Approximate values: calculated results with some random noise added.

For Sb2Te3 on PtO2, approximate r2SCAN+rVV10 with HSE06 band edges gives the conduction band offset of Sb2Te3 with respect to PtO2 as about -0.1 eV.
The approximate r2SCAN+rVV10 with HSE06 band edges conduction band offset of TiNBr with respect to SnSe2 for a vertical TiNBr/SnSe2 heterostructure of monolayers is -0.14 eV.
If approximate r2SCAN+rVV10 with HSE06 band edges is used for a vertical PbO/YOBr heterostructure of monolayers, the resulting conduction band offset of PbO with respect to YOBr is about 0.38 eV.
When a vertical GaS/InSe heterostructure of monolayers is treated with approximate r2SCAN+rVV10 with HSE06 band edges, the conduction band offset of GaS with respect to InSe is 0.40 eV.
For a vertical CaFI/ZrNI heterostructure of monolayers, we find the approximate r2SCAN+rVV10 with HSE06 band edges conduction band offset of CaFI with respect to ZrNI to be 1.97 eV.
The approximate r2SCAN+rVV10 with HSE06 band edges result for the conduction band offset of Mo0.75W0.25S2 with respect to GaSe of Mo0.75W0.25S2 on GaSe is about -0.84 eV.
System: SnS2 on SnSe (remark: unreliable, as it has next to no gap); functional: approximate r2SCAN+rVV10 with HSE06 band edges; conduction band offset of SnS2 with respect to SnSe: -1.58 eV.
Estimated conduction band offset of In2Se3-oct with respect to PdS2 for In2Se3-oct on PdS2 (approximate r2SCAN+rVV10 with HSE06 band edges): about -1.6 eV.
For a vertical PtO2/HfS3 heterostructure of monolayers, we find the approximate r2SCAN+rVV10 with HSE06 band edges conduction band offset of PtO2 with respect to HfS3 to be about 0.4 eV.
